Estimated by a model fitted to DFT

estimated r2SCAN+rVV10 predicts that the orthorhombic SrGa2Te4(010)/rhombohedral RbTbS2(0001) interface has a work of separation per unit area of 0.76 J/m².
estimated r2SCAN+rVV10 gives Pm-3m ScAl3(100) on P21/m HfSe3(001) (remark: this method failed a lab check: work of separation) a work of separation per unit area of 1.18 J/m².
estimated r2SCAN+rVV10 predicts that Pnma NiSi(111) on Fm-3m HfB12(110) has a work of separation per unit area of 4.02 J/m².
estimated r2SCAN+rVV10 gives the loellingite FeAs2(010)/stannite-type Cu2CdGeTe4(001) interface a work of separation per unit area of 0.54 J/m².
estimated r2SCAN+rVV10 gives the cubic GaAs(110)/rhombohedral NaLuS2(10-14) interface a work of separation per unit area of 0.53 J/m².
estimated r2SCAN+rVV10 predicts that the C15 PrPt2(100)/face-centered cubic Rh(110) interface has a work of separation per unit area of 4.34 J/m².
estimated r2SCAN+rVV10 gives I4/mcm Ta2Ni(211) on P4/mmm TaRu(101) a work of separation per unit area of 4.99 J/m².
estimated r2SCAN+rVV10 gives P63/mmc AuSn(0001) on Fm-3m Cs2TeCl6(111) (remark: this method failed a lab check: work of separation) a work of separation per unit area of 0.3 J/m².